Y(NH3)Cl3 (P-1)
functional: ML-r2SCAN+SOC
conduction-band spin-splitting constant α: 0.000 eV Å

lithium hexafluoroniobate (LiNbF6) (P4_2/mcm)
functional: ML-r2SCAN+SOC
conduction-band spin-splitting constant α: 0.000 eV Å

Rb2HgZnF6 (Fm-3m)
functional: ML-r2SCAN+SOC
conduction-band spin-splitting constant α: 0.000 eV Å

Ca12H4BrN6Cl (C2/m)
functional: ML-r2SCAN+SOC
conduction-band spin-splitting constant α: 0.000 eV Å

BaNa5SbO6 (P-31c)
functional: ML-r2SCAN+SOC
conduction-band spin-splitting constant α: 0.000 eV Å

SrPbI4 (C2/m)
functional: ML-r2SCAN+SOC
conduction-band spin-splitting constant α: 0.000 eV Å

Be3WN4 (I-42m)
functional: ML-r2SCAN+SOC
conduction-band spin-splitting constant α: 0.142 eV Å

WP3O9 (P-1)
functional: ML-r2SCAN+SOC
conduction-band spin-splitting constant α: 0.000 eV Å

SrTi2F10 (C2/c)
functional: ML-r2SCAN+SOC
conduction-band spin-splitting constant α: 0.000 eV Å

BaAg2Ge6Se5S4 (P-1)
functional: ML-r2SCAN+SOC
conduction-band spin-splitting constant α: 0.000 eV Å

Ra2PI (R-3m)
functional: ML-r2SCAN+SOC
conduction-band spin-splitting constant α: 0.000 eV Å

Fr2K2OI2 (I4/mmm)
functional: ML-r2SCAN+SOC
conduction-band spin-splitting constant α: 0.000 eV Å

FrNb(PO4)2 (C2/m)
functional: ML-r2SCAN+SOC
conduction-band spin-splitting constant α: 0.000 eV Å

CsRb3Cu2As2 (Pm)
functional: ML-r2SCAN+SOC
conduction-band spin-splitting constant α: 0.089 eV Å

Ba4ScON3 (Pbca)
functional: ML-r2SCAN+SOC
conduction-band spin-splitting constant α: 0.000 eV Å

Cs2H6MoO6Br2 (P2_1/c)
functional: ML-r2SCAN+SOC
conduction-band spin-splitting constant α: 0.000 eV Å